Machine-learning estimates, not calculations

monoclinic HfO2 in P21/c, nearest-neighbor pair of a Mn_i interstitial and a V_O vacancy
functional: ML-estimated HSE06
remark: shallow levels aren't counted
transition level for +2/+1 relative to the VBM: 3.4 eV

zircon, ZrSiO4, substitutional hafnium on the zirconium sublattice paired with sodium in place of one silicon atom
functional: ML-HSE06
remark: shallow levels aren't counted
-2/-3 ionization level above the VBM: 2.49 eV

4H-SiC, substitutional As on the Si site as a nearest neighbour of Al substituting for C
functional: ML-estimated HSE06
remark: shallow levels aren't counted
ε(+2/+1) − E_V: 0.33 eV

wurtzite GaN, Li_i-N_i complex
functional: ML-estimated HSE06
remark: shallow levels aren't counted
+2/+1 ionization level above the VBM: 1.11 eV